Machine-learning estimates, not calculations

{"compound": "hexagonal Ti(10-11) on a bct Pa(110) substrate", "method": "ML-predicted r2SCAN+rVV10", "interface separation energy [J m-2]": 3.5}
{"compound": "P21212 Pd7Se4(010) on P6/mmm ThNi2(0001)", "method": "ML-predicted r2SCAN+rVV10", "interface separation energy [J m-2]": 3.3}
{"compound": "hexagonal La(0001) on a tetragonal Cu2ZnGeSe4(101) substrate", "method": "ML-predicted r2SCAN+rVV10", "remark": "this method failed a lab check: work of separation", "interface separation energy [J m-2]": 2.6}
{"compound": "hexagonal Sr(10-10) on a cubic RuAl(110) substrate", "method": "ML-predicted r2SCAN+rVV10", "interface separation energy [J m-2]": 2.2}